| formula | functional | interfacial energy [J/m^2] |
|---|---|---|
| Hf<sub>3</sub>Si<sub>2</sub> on an AlN (0001) substrate | ML-r2SCAN | 2.2 |
| W on an InGaP<sub>2</sub> (110) substrate | ML-r2SCAN | 1.6 |
| IrGa on a GaN (0001) substrate | ML-r2SCAN | 1.4 |
| RhSi on a β-Ga<sub>2</sub>O<sub>3</sub> (-201) substrate | ML-r2SCAN | 0.6 |
| Hf<sub>5</sub>Si<sub>3</sub> on an α-Ga<sub>2</sub>O<sub>3</sub> (0001) substrate | ML-r2SCAN | -3.5 |
| Pt<sub>2</sub>Ga<sub>3</sub> on an AlP (001) substrate | ML-r2SCAN | 0.9 |
| LaRu<sub>2</sub> on a SiGe (110) substrate | ML-r2SCAN | -1.3 |
| Mg<sub>2</sub>La on a 6H-SiC (0001) substrate | ML-r2SCAN | 1.2 |
| C<sub>49</sub>-TiSi<sub>2</sub> on an AlN (000-1) substrate | ML-r2SCAN | 2.1 |
| Ca5Au3 on Si(111), with segregated Sb | ML-r2SCAN | -0.1 |
| Mg<sub>2</sub>La on a F-terminated diamond (111) substrate | ML-r2SCAN | -5.4 |
| LaS on a ZnO (10-10) substrate | ML-r2SCAN | -1.6 |
| ZrPd<sub>3</sub> on an InAlP<sub>2</sub> (001) substrate | ML-r2SCAN | 0.9 |
| TaSi<sub>2</sub> on a 3C-SiC (110) substrate | ML-r2SCAN | 2.9 |
| ErH2/O-terminated diamond(111) | ML-r2SCAN | -6.5 |
| YIn<sub>3</sub> on an In<sub>2</sub>AsP (110) substrate | ML-r2SCAN | 0.2 |
| VIr<sub>3</sub> on an AlGaAs<sub>2</sub> (001) substrate | ML-r2SCAN | 1.1 |
| Pd<sub>3</sub>B on a ZnO (000-1) substrate | ML-r2SCAN | 1.2 |
| Mg<sub>2</sub>Au on a CdS (000-1) substrate | ML-r2SCAN | -0.6 |
| Pt<sub>2</sub>Si on a GaP (001) substrate | ML-r2SCAN | 0.8 |
| NiSb on Ge(111) | ML-r2SCAN | 0.6 |
| Sc<sub>2</sub>Pt on a GaP (110) substrate | ML-r2SCAN | -0.4 |
| LaPb<sub>3</sub> on an InAlP<sub>2</sub> (001) substrate | ML-r2SCAN | -0.1 |
| V<sub>3</sub>Si on an AlGaSb<sub>2</sub> (001) substrate | ML-r2SCAN | 1.2 |
| AuZn on a β-Ga<sub>2</sub>O<sub>3</sub> (-201) substrate | ML-r2SCAN | 0.7 |
| CaPb<sub>3</sub> on a Ge (001) substrate | ML-r2SCAN | 0.3 |
| ZrNi<sub>2</sub>Ga on an InP (001) substrate | ML-r2SCAN | -0.1 |
| IrSi on O-terminated diamond(001) | ML-r2SCAN | -1.0 |
| RhGe on an α-Ga<sub>2</sub>O<sub>3</sub> (0001) substrate | ML-r2SCAN | 1.6 |
| YH<sub>2</sub> on a CdS (10-10) substrate | ML-r2SCAN | -1.5 |
| CaGe on a CdSe (0001) substrate | ML-r2SCAN | -1.7 |
| Ni<sub>3</sub>Sn<sub>4</sub> on a SiGe (001) substrate | ML-r2SCAN | 0.8 |